Neither calculated nor measured, every value below is a machine-learned model's estimate of what the named method would find. Some random noise has been added.

ML-estimated HSE06 | the Hf_Ti–Ru_i complex in anatase (titania) | binding energy (positive if they attract) (between neutral defects) | 0.3 eV
Turning to a vacant site bordered by one B and one P in substitutional positions in diamond cubic silicon (Fd-3m, No. 227), the ML-estimated HSE06 total binding energy (energy released on assembling the neutral cluster from isolated neutral defects) amounts to 2.6 eV.
ML-estimated HSE06 predicts the complex binding energy (positive if bound) for neutral pair from neutral constituents for the Ta–Ru complex (Ta(Hf)–Ru(i)) in monoclinic hafnium oxide (P2_1/c) to be 1.0 eV.
For a substitutional N atom at an interface site in the AlO₁.₂₉N₀.₁₄/Si(001) stack (remark: an idealized interface; a learned potential made the glass), ML-estimated r²SCAN gives the interface segregation energy as about -1.5 eV.
Applied to a layer of Ni(001) on a substrate of SrO-terminated SrTiO₃(001) (cubic perovskite structure) with 0.62 ML of Cl sandwiched between them (remark: this method failed a lab check: a work of adhesion's change between two substrates), ML-estimated r²SCAN+rVV10 gives the interfacial work of separation as 0.70 J m-2.
For CuZn(110) on ZrN(001) (rock salt structure) with 2.1 atoms/nm² of Cl trapped beneath the film (remark: this method has passed no lab check, and failed one on pairs that react), the ML-estimated r²SCAN+rVV10 interfacial work of separation (both surfaces relaxed, impurity retained by the one that binds it more strongly) is about 0.9 J m-2.
The best-site segregation energy (interface minus semiconductor interior) obtained with ML-estimated r²SCAN for the Cl interstitial where Cu (fcc) meets Si(110) (remark: an idealized interface) is -1.2 eV.
Within the ML-estimated HSE06 approximation, the binding energy (positive if they attract) (between neutral defects) for a complex of a Te-site vacancy and Ge incorporated on the Cd sublattice in zinc blende cadmium telluride takes the value about 1.3 eV.
ML-estimated HSE06 puts the total neutral-cluster binding energy for a vacant site bordered by one Si and two As in substitutional positions in Ge at 2.6 eV.
The entry for an interface holding 13.1 atoms/nm² of C between Pd(111) and MgAl₂O₄(001) (spinel structure) (remark: this method failed a lab check: a work of adhesion's change between two substrates) records the ML-estimated r²SCAN+rVV10 interfacial work of separation as about 0.5 J m-2.
ML-estimated r²SCAN puts the interface segregation energy for a single Nb interstitial sitting between the HfSi₂ film and the SiGe(001) surface (remark: an idealized interface) at -2.6 eV.
If ML-estimated HSE06 is used for the complex formed when an interstitial Al atom joins a complex of one vacancy and one Sb on adjoining lattice sites in diamond cubic Si (Fd-3m) (remark: all defects neutral), the resulting interstitial-to-cluster binding energy is 5.5 eV.
As for TiC(001) (rock salt structure) coated with W(110), with S at 0.92 monolayer coverage at the boundary (remark: this method has passed no lab check, and failed one on pairs that react), the separation energy per unit area (after relaxation, impurity kept on the side that minimizes the energy) with ML-estimated r²SCAN+rVV10 comes out at 1.3 J m-2.
